Estimates, from a fitted model

Columns: ML-estimated average atomic volume [Å³ per atom]; ML-estimated modulus of compression [GPa]; ML-estimated total thermal conductivity [W/(m K)]; ML-estimated highest zone-centre phonon frequency [cm^-1]
Pr3FeC5Se4Br7 | 26.3 24.8 1.11 1002
Ag₂MoP₁.₂V₂.₈O₁₄ | 12.73 70 1.29 1153
Na2CrS4 | 23.0 21.4 1.46 496
Na4GeSb6 | 30.2 23.1 0.90 232
TiRh2Sn (space group Fm-3m) | 15.33 189 6.4 232
Ba3 Ir2 O9 Tb1 | 14.66 135 1.70 726
Ag7 Se6 Ta1 | 22.6 46.3 0.288 236
BH₃HgCI | 16.59 14.6 1.15 2851
NdH4C6Br2O7 | 13.87 18.6 1.85 3274
Al4 F9 Na3 O8 P2 (space group P2₁/m) | 11.06 82 2.83 1129
Ba1 Co4 Gd1 O7 (space group Pna2₁) | 13.69 105 2.10 707
Eu₀.₉₉Pb₀.₀₁Ga₂Se₄ | 26.3 36.3 1.38 272
Ce9 Ge10 Mn10 | 21.2 70 2.98 253
As1 C1 F6 Rb3 S3 | 21.2 13.1 0.66 1170
SrTi2SiH4O9 | 10.23 78 1.65 2277
Co2 Ge4 La7 | 26.6 54 1.00 208
lithium pertechnetate | 13.33 28.4 2.77 940
As3 Cs4 S12 Sb3 | 30.1 15.2 0.66 399
Si₂H₁₀C₆O₇ | 10.38 12.8 2.21 3486
Ca1 Ga2 H8 | 12.76 16.4 3.22 1989
NH₉CoC₂O₄Cl₂ (space group P2₁) | 10.34 21.2 1.70 3195
MoH₄CP₂O₄ | 11.93 17.9 3.07 2827
YGdO3 (space group Pnma) | 14.21 147 2.42 621
Ba1 H4 I2 O2 | 18.78 19.6 1.03 2524
Tc2Cs2BrH9 (space group Pnma) | 17.01 12.8 1.32 2103
H₆C₅N₆O₄ | 10.02 11.6 2.36 3397
Si2Ni5H4O10 | 9.34 105 4.46 2251
Bi2 F12 Sr1 | 15.31 25.2 1.03 601
CsOsC₂.₉₅Al₀.₀₅Cl₃O₃ (space group P2₁/c) | 23.2 10.3 1.73 1804
Cl6 Ge1 K2 O18 | 15.36 16.7 1.39 1086
Tl2SeCl6 | 27.1 20.4 0.56 317
Cs₀.₇₅Tl₀.₂₅AuCl₃ | 30.2 16.0 0.52 348